Approximate values: calculated results with some random noise added.

The ε(0/+1) − Ev that approximate hybrid DFT (HSE06) assigns to a defect pair of an indium dopant on a gallium site and a calcium dopant on a gallium site (InGa–CaGa) in wurtzite GaN (No. 186) is -0.1 eV.
Turning to interstitial chlorine (Cl_i) diffusion in zincblende GaP (No. 216, singly negative), the approximate hybrid DFT (HSE06) three-dimensional migration energy amounts to 0.67 eV.
Q: What is the approximate hybrid DFT (HSE06) binding energy of the complex (neutral pair from neutral constituents, positive = bound) for a defect pair of hydrogen at an interstitial site and a phosphorus-site vacancy (H_i–V_P) in cubic GaP (remark: v_P–H_i can rearrange into a lower defect; v_P can rearrange into a lower defect)? A: about 2.4 eV.
Property: binding energy of the complex (neutral pair from neutral constituents, positive = bound); system: a defect pair of a silicon-site vacancy and a silicon-site vacancy (VSi–VSi) in zincblende Si0.5Ge0.5 (No. 216, ordered mixed crystal) (remark: v_Si–v_Si(0) can rearrange into a lower defect; v_Si–v_Si can rearrange into a lower defect); approximate hybrid DFT (HSE06) value: 1.01 eV.
Approximate HSE06 + spin-orbit coupling puts the conduction band offset of Zn0.6875Mg0.3125S0.8125Te0.1875 with respect to ZnS0.4375Se0.375Te0.1875 for the junction between ZnS0.4375Se0.375Te0.1875 and Zn0.6875Mg0.3125S0.8125Te0.1875, (001) orientation, at the in-plane lattice constant of MgS at 0.00 eV.
With approximate DFT (r2SCAN), the minimum energy found with respect to the nearest pair for charge -1 and defect–defect distance 3.56 Å for F on O's site next to Mg on Ti's site in rutile TiO2 (P42/mnm) (remark: sensitive to the host's soft mode) is about 0.2 eV.
Modelling tungsten-vacancy-assisted migration of tungsten-site molybdenum in bcc W (No. 229) with approximate DFT (r2SCAN), one finds that the energy at the top of the highest solute-atom jump is about 1.85 eV.
Evaluating the change in electron barrier height (ΔΦB,n) for sample 1 of the contact of amorphous Pt0.50Si0.50 on silicon with Si replaced by Sb at plane 5, site 1 (4 Si neighbours) with approximate r²SCAN (Ansatz, on VASP's structure, spin orbit: False) gives -1.3 eV.
In this work, the valence band offset of WTe2 with respect to CdPSe3 for a bilayer with CdPSe3 on top of WTe2 (remark: this method failed a lab check: barrier for holes) at the approximate r²SCAN+rVV10 with HSE06 band edges level is about 1.51 eV.
Approximate r²SCAN+rVV10 with HSE06 band edges puts the conduction band offset of MgAl2Se4 with respect to CaF2 for MgAl2Se4(0001) [R-3m] on a CaF2(111) [Fm-3m] substrate at -2.98 eV.
According to approximate hybrid DFT (HSE06), the band offset shift (AlAs − GaAs) for P replacing As at the interface between AlAs and the GaAs(001) substrate (1.56×10¹⁴ atoms/cm²) equals 0.00 eV.
Applied to F as an interstitial at the interface of Ge on Si(001) (1.69×10¹⁴ per cm²), approximate hybrid DFT (HSE06) gives the interfacial segregation energy (Ge bulk reference) as 0.0 eV.
Going by approximate DFT (r2SCAN), the interfacial segregation energy (Si bulk reference) for the Si0.5Ge0.5/Si(001) interface containing Cl interstitials (1.69×10¹⁴ atoms/cm²) (remark: the alloy is an ordered stand-in) should be -0.08 eV.
The approximate hybrid DFT (HSE06) number for the binding energy of the complex (neutral pair from neutral constituents, positive = bound) of a defect pair of oxygen at an interstitial site and hydrogen at an interstitial site (O_i–H_i) in zincblende Si0.5Ge0.5 (No. 216, ordered mixed crystal) is 0.36 eV.
Within the approximate r²SCAN+rVV10 with HSE06 band edges approximation, the conduction band offset of SiC with respect to SiO2 for 4H SiC(11-20) on a SiO2(10-10) [P3221] substrate takes the value about -1.67 eV.
For LiC(101) [Immm] on a Ge(110) [Fd-3m] substrate, the valence band offset of LiC with respect to Ge at the approximate r²SCAN+rVV10 with HSE06 band edges level of theory is -2.3 eV.
Property: energy barrier for migration along [0 0 1]; system: oxygen-vacancy-assisted migration of oxygen-site nitrogen in α-quartz SiO2 (No. 154, singly negative) (remark: At the highest saddle the closed shell isn't the lowest electronic state); approximate hybrid DFT (HSE06) value: about 5.2 eV.
The approximate DFT (r2SCAN) number for the interfacial segregation energy (Ge bulk reference) of substitutional S on Ge or Si sites at the Si0.5Ge0.5/Ge(001) interface (0.78×10¹⁴ atoms/cm²) (remark: the alloy is an ordered stand-in) is about -0.2 eV.
